Rough figures, taken from calculations and perturbed at random.

The approximate r2SCAN functional places the (+/0) level relative to the valence band maximum for Ca at the Zr position neighboring Ca at the Zr position (Ca_Zr–Ca_Zr) in monoclinic ZrO2 (remark: the host may rearrange around Ca_Zr–Ca_Zr(+1); a lower state of Ca_Zr–Ca_Zr(+1) may be missing; the host may rearrange around Ca_Zr–Ca_Zr(0)) at about -0.52 eV.
Within approximate r2SCAN, the migration barrier E_m in the [0 1 0] direction for the La–vacancy pair moving on the Al sublattice in monoclinic Al2O3 (C2/m, no. 12, θ-phase, charge state -3) (remark: The r2SCAN search in the smaller supercell gave a path whose top lies 0.3 eV above this path's highest saddle in that same cell) comes to 3.42 eV.
Approximate HSE06 puts the (2+/+) level relative to the valence band maximum for a Ga-on-Zn antisite neighboring an In vacancy defect (Ga_Zn–Vac_In) in monoclinic InGaZnO4 (P2/m, no. 10, ordered alloy structure) (remark: Ga_Zn–v_In(+2) can rearrange into a lower defect; the host may rearrange around Ga_Zn–v_In(+2); a lower state of Ga_Zn–v_In(+2) may be missing; the host may rearrange around Ga_Zn–v_In(+1); Ga_Zn–v_In can rearrange into a lower defect) at 0.07 eV.
Within the approximate HSE06 approximation, the binding energy E_b (energy released on pairing) for Fermi energy at mid-gap for C on O's site next to Mg on Hf's site in monoclinic HfO2 (P21/c) takes the value 3.67 eV.
In the case of the Al–vacancy pair moving on the La sublattice in trigonal La2O3 (P-3m1, no. 164, hexagonal, charge state -3) (remark: The lowest form's or the saddle's largest moves, in the smaller cell and then in HSE06, add up to over 0.8 Å, so HSE06's value is less sure), the upper-bound migration barrier for 3D percolation from approximate r2SCAN is about 2.84 eV.
In this work, the E(interstitial at interface) − E(main interface site) for the Si0.75Ge0.25/Si(001) interface containing Cu interstitials (1.69·10¹⁴ at./cm²) (remark: the alloy is an ordered stand-in) at the approximate r2SCAN level is 0.1 eV.
Question: For Zn at the Al position neighboring H in an interstitial position (Zn_Al–H_i) in AlN, what is the (0/2-) level's depth below the conduction band minimum in approximate HSE06? Answer: 2.33 eV.
With approximate r2SCAN, the binding energy E_b (energy released on pairing) for (N_O–Si_Ge)^{2+} formed from N_O^{2+} + Si_Ge^{0} for N at the O position neighboring Si at the Ge position (N_O–Si_Ge) in quartz-type GeO2 (remark: the host may rearrange around N_O–Si_Ge(+2); the host may rearrange around N_O(+2)) is about -0.43 eV.
Next is Mg on Ga's site next to a vacancy of P in zinc-blende GaP (F-43m), where approximate HSE06 puts the (2+/0) level's depth below the conduction band minimum at about 2.2 eV.
The table lists the approximate HSE06 metastable (2-/3-) level's depth below the conduction band minimum for Ca at the Hf position neighboring Sn at the Hf position (Ca_Hf–Sn_Hf) in baddeleyite-type HfO2 as about 0.71 eV.
